Neural-network predictions (not simulated directly).

Formula  Space group  Case  Functional  Remark  Result
orthorhombic TaB(111) on top of tetragonal CuInS2(101)  -  -  ML-r²SCAN+rVV10 with HSE06 band edges  this method failed a lab check  electron injection barrier 0.3 eV
a-MgScAlON (23.4 at.% Mg, 13.9 at.% Sc, 12.4 at.% Al, 25.1 at.% O and 25.1 at.% N)  -  -  ML-r²SCAN with HSE06's shift  a learned potential made the glass; this method failed a lab check  estimated Tauc gap 3.5 eV
Ca6ZrSi4H2N10  Pm  temperature: 300  ML-r2SCAN  -  isotopically pure average lattice thermal conductivity at 300 K (r2SCAN, BTE) 2.9 W m-1 K-1
titanium nitride Ti29N31  P4/mmm  (100) facet  ML-r2SCAN  -  γ_surf 1.4 J m⁻²
manganese indium gallium sulfide MnInGaS4  I-4  -  ML-r²SCAN+rVV10  -  K0 42 GPa
amorphous magnesium tungsten oxide (Mg0.56W0.44O1.88)  -  -  ML-r²SCAN+rVV10  a learned potential made the glass  gravimetric density 5.3 g/cm^3
Ca5Si3/AlN(0001) interface  -  -  ML-r2SCAN  -  specific interfacial energy 1.5 J m⁻²
amorphous silicon yttrium aluminum oxide (Si0.64Y0.26Al0.1O1.82)  -  -  ML-HSE06  a learned potential made the glass  estimated Eg (with band tails) 5.8 eV